Ca3GaP3 (Pnma) | ML-DFT-r2SCAN | ω$_{LO}$,max 357 cm^-1
Be$_5$Nb$_3$ (P4/mmm) | ML-DFT-r2SCAN | square root of the mean-square Fermi velocity 4.72 ×10⁵ m/s
TaMn$_2$V$_{12}$Mo (P4/m) | ML-DFT-r2SCAN | ε$_2$ at 3 eV excluding the intraband (Drude) term 22.5
Ca$_4$Sc$_2$TiNb$_2$Al$_2$O$_{17}$ (P$\bar{1}$) | ML-r2SCAN shifted to the HSE06 gap | optical absorption coefficient for vertical transitions at a wavelength of 589 nm 0.0 per μm
Pr$_2$Fe$_{12}$Ni$_{11}$Ag$_3$As$_{16}$ (P4/mmm) | ML-DFT-r2SCAN (remark: 4f moments left out) | FM stabilisation energy against the most favourable competing order -50 meV per magnetic atom
Sr$_9$La$_6$Mn$_2$Cr$_3$N$_{17}$ (Pm) | ML-DFT-r2SCAN | Debye temperature from the mean phonon frequency 521 K
α-cristobalite gallium phosphate, $\mathrm{Be_{i}}$ defect | ML-r2SCAN, against HSE06's band edges | trap depth of the deepest defect level, relative to the nearest band edge 2.41 eV
HgNi$_2$SbO$_6$ (P1) | ML-r2SCAN+U | mass per unit volume 7.73 g/cm³
Zn$_2$SiBi (P1) | ML-DFT-r2SCAN | plasmonic FOM (−Re ε/Im ε) at 633 nm 0.03
La2Ni4InSi3 (P-4m2) | ML-DFT-r2SCAN | best-axis ρλ 10.3 ×10⁻¹⁶ Ω m²
Ag$_2$CdSnSeS$_3$ (Cm) | ML-r2SCAN+rVV10 and r2SCAN | polaronic electron mass 0.105 mₑ
Hf2Ni3Ga9 (C2/c) | ML-DFT-r2SCAN | best-axis ρλ 19.6 ×10⁻¹⁶ Ω m²
Hf$_3$O$_3$N$_2$ (Cm), at 300 K | ML-DFT-r2SCAN | thermal-conductivity-weighted median phonon group velocity 2.83 km s⁻¹
La5Fe3Cu2SnIr10 (Imm2) | ML-DFT-r2SCAN | Young's modulus of elasticity 152 GPa
manganese(IV) sulfate (Mn(SO$_4$)$_2$) (R3) | ML-DFT-r2SCAN | θ$_D$ 484 K
Sr$_2$Ni$_3$PdGe$_4$ (P$\bar{4}$m2) | ML-DFT-r2SCAN | ε$_2$ at 1.5 eV excluding the intraband (Drude) term 17.4
PtSi$_2$Te$_2$S$_2$ (C2/m) | ML-DFT-HSE06 | estimated E$_g$^dir 1.16 eV
Ca3CuGa3Ge2 (P-62m) | ML-DFT-r2SCAN | Pugh ratio (K/G) 1.35
Ta5V4Ni (P4/mmm) | ML-DFT-r2SCAN | transverse contraction ratio 0.360
Ca$_6$InGa$_2$Ag$_9$Sn$_{12}$ (P$\bar{4}$m2) | ML-DFT-r2SCAN | ε$_2$ at 1.5 eV excluding the intraband (Drude) term 18.5
La$_5$Se$_2$NS$_4$ (C2/m) | ML-DFT-r2SCAN | highest longitudinal-optic mode frequency at the Brillouin zone centre 475 cm^-1
LaPd$_5$As (P4/mmm) | ML-DFT-r2SCAN | elastic tensor component C$_{13}$ 106 GPa
Cs4Bi2S5 (Pnma) | ML-r2SCAN shifted to the HSE06 gap + spin-orbit coupling | estimated onset–gap separation (E$_{onset}$ − E$_{gap}$) 0.051 eV
ZrCo$_2$Ga (Fm$\bar{3}$m) | ML-DFT-r2SCAN | Pugh ratio (K/G) 1.78